compound & symmetry & theory & result \\
\hline
Cl2 Hg2 P1 & C2/m & ML-r²SCAN and r²SCAN+rVV10 & highest LO frequency of the IR-active modes 427 cm^-1 \\
C16H6O10Zr2 & I4122 & ML-r²SCAN+rVV10 & universal anisotropy index A^U 6.8 \\
Cu2 O5 Ti2 & P2 & ML-r²SCAN shifted to the HSE06 gap & optical absorption edge at 1 μm⁻¹ (direct transitions only) 2.44 eV \\
Ca1 Ir3 La2 & P4/mmm & ML-r²SCAN & total solar absorptance of an opaque surface 39.1 % \\
Fe2 In1 Sb1 & P6$_{3}$/mmc & ML-r²SCAN & λ × ρ$_{0}$ 17.7 ×10⁻¹⁶ Ω m² \\
Hg4 La3 Ni4 & P2/m & ML-r²SCAN & R(633 nm) 57.8 % \\
NaZn(NH2)3 & P21/c & ML-r²SCAN+rVV10 & elastic constant C$_{44}$ 7.9 GPa \\
Al3Zn & Fm-3m & ML-r²SCAN & vibrational Helmholtz free energy at 100 K 32.4 meV per atom \\
Mo4 V4 W3 & C2/m & ML-r²SCAN & ε$_{2}$^inter(5 eV) 19.1 \\
Ga15 Hf3 N11 Ti21 & P4$_{1}$32 & ML-r²SCAN+rVV10 & atomisation energy per atom 5.67 eV/atom \\
Ga1 Hf7 Ni14 S56 Te1 & Cm & ML-r²SCAN+rVV10 & theoretical minimum κ$_{L}$ 0.684 W/mK \\
Bi1 In1 Mg2 O6 & R3 & ML-r²SCAN & maximum IR mode intensity 1758 km/mol \\